Machine-learning estimates for known or invented materials (not first-principles results)

crystal	space group	theory	refractive index
Tl$_{2}$Ti$_{8}$GeO$_{21}$	Imm2, orthorhombic	ML-B3LYP, of the electrons alone, at long wavelengths	2.34